CaRu2H6 (space group Pnma)
functional: ML-DFT-r2SCAN
net magnetization: 0.00 μB per atom

Ga2Cd3Se6 (space group R3), at T = 300 K
functional: ML-DFT-r2SCAN
frequency at 50% cumulative lattice thermal conductivity: 23 1/cm

Ru6BiNi8Fe10Ti5 (space group P-4m2)
functional: ML-DFT-r2SCAN
imaginary part of the interband dielectric function at 3 eV: 23

AgGeCr5 (space group P-421m)
functional: ML-DFT-r2SCAN
ρ0λ along the best axis: 23 ×10⁻¹⁶ Ω m²

Co3Mo3B4 (space group Amm2)
functional: ML-DFT-r2SCAN
single-crystal elastic constant C13: 188 GPa

a-Sb0.32Te0.32Se0.36
functional: ML-r²SCAN+rVV10
remark: a learned potential made the glass
mean coordination number (MCN): 3

InGeAs (space group Imm2)
functional: ML-DFT-r2SCAN
IR intensity of the most intense mode: 127 km/mol

Pr3AuY (space group I4mm)
functional: ML-DFT-r2SCAN
remark: 4f levels left out
bandgap calculated with spin–orbit coupling (SOC): 0.0 eV

ZnBeS2 (space group P-4m2), (001) surface
functional: ML-DFT-r2SCAN
direction-averaged surface stress (tensile positive): -0.7 N/m

AgVMoS4 (space group Cmcm)
functional: ML-DFT-HSE06
predicted lowest direct bandgap: 1.2 eV

Ta2O5(100) covered by LiNbO3(11-20)
functional: ML-r²SCAN+rVV10 with HSE06 band edges
conduction band offset ΔEc (positive if lower in the substrate): -0.3 eV

In2Cs4S5 (space group P-1)
functional: ML-r²SCAN+rVV10 shifted to the HSE06 gap
predicted absorption threshold measured from the band-gap energy: 0.14 eV

Ag6MoAu (space group Pmm2)
functional: ML-DFT-r2SCAN
single-crystal elastic constant C66: 30 GPa

CoSc2Ge6 (space group Cmmm)
functional: ML-DFT-r2SCAN
transverse elastic wave velocity vt: 3.2 km s⁻¹

Ge3ZrTi2O9 (space group Cm)
functional: ML-DFT-r2SCAN
zero-point energy: 63 meV atom⁻¹

ClO3 (space group P-1)
functional: ML-r²SCAN+rVV10 and r²SCAN
electron polaron stabilization energy: 213 meV